Estimates for ideal, clean interfaces

Task: estimate the surrogate r²SCAN+rVV10 result for Ag₂O(110) [Pn3̄m] with an YPt₃(110) [Pm3̄m] overlayer (remark: this method failed a lab check: work of separation).
Answer: work of separation 3.13 J/m²

Q: What does surrogate r²SCAN+rVV10 give for GeAsSe(001) [Pnna] with a Sr₃BiN(100) [Pm3̄m] overlayer?
A: The work of separation is 1.11 J/m².